# Learned estimates of DFT results

ML-DFT-r2SCAN run on monoclinic TaNb₃In in C2/m, no. 12 finished: plasma frequency = 3.26 eV
ML-r²SCAN with HSE06 band edges run on triclinic Ga₇AlO₁₂ in P1̄, no. 2, Ge_Ga center, in the growth limit that most favours this defect (remark: further charges may be stable) finished: formation energy with Fermi level in mid gap = -0.70 eV
ML-r²SCAN and r²SCAN+rVV10 run on monoclinic In₂Au₂P₂Se₆ in C2/m, no. 12 finished: static dielectric constant = 13.4
ML-HSE06+SOC run on Hg₀.₁₂₅Zn₀.₈₇₅S₀.₂₅Te₀.₇₅/InAlAs (In fraction 0.8125) heterostructure on a (001) In₀.₁₂₅Al₀.₈₇₅Sb substrate (remark: this method failed a lab check) finished: electron barrier from the first layer into the second = -0.69 eV
ML-r²SCAN+rVV10 with HSE06 band edges run on Pm-3m YZn(100) on Ibam SiSe2(010) (remark: this method failed a lab check) finished: electron barrier = 1.09 eV
ML-r²SCAN with HSE06 band edges run on RhGa/Si(110) interface (remark: this method failed a lab check) finished: electron barrier = 0.62 eV
ML-DFT-r2SCAN run on K8Rb4V4Ga2O21 in C2/m finished: electronic permittivity = 2.67
ML-HSE06+SOC run on In₀.₃₇₅Ga₀.₆₂₅As₀.₃₇₅Sb₀.₆₂₅/ZnCdSe (Zn fraction 0.25) heterostructure on a (001) Al₀.₈₇₅Ga₀.₁₂₅Sb substrate (remark: this method failed a lab check) finished: hole barrier from the first layer into the second = 1.18 eV
ML-r²SCAN+rVV10 run on orthorhombic SrCO₃(001) with a cubic CaO(100) overlayer, fit 2 (remark: this method failed a lab check) finished: work of separation = 0.63 J/m²
ML-r²SCAN+rVV10 run on R-3m Pt2Te3(0001) on Pm-3m Ti3AlN(100) (remark: this method failed a lab check) finished: work of separation = 1.57 J/m²
ML-r²SCAN with HSE06 band edges run on Mg/ZnTe(001) interface (remark: this method failed a lab check) finished: electron barrier = 0.77 eV
ML-r²SCAN+rVV10 with HSE06 band edges run on Fm-3m LiI(110) on P63/mmc BN(0001) finished: valence offset (film less substrate) = 0.68 eV
an ML model of the study of adsorption in HSE06+D4 (starting from r²SCAN+rVV10's structures) run on (0001) rhombohedral RbYPo₂ surface in R3̄m, no. 166 finished: adsorption energy of H by HSE06+D4 = 0.97 eV
ML-DFT-PBEsol run on Hf2RhN2 in I4/mmm, (110) surface finished: work function = 3.41 eV
ML-DFT-HSE06 run on monoclinic LiCo₃Ag₂Te₁₂ in C2/m, no. 12 finished: estimated band gap = 0.00 eV
ML-r²SCAN with HSE06 band edges run on hexagonal La₃CuGeSe₇ in P6₃, no. 173, Co_Cu center (remark: further charges may be stable) finished: transition level above valence band (+1/0) = 1.22 eV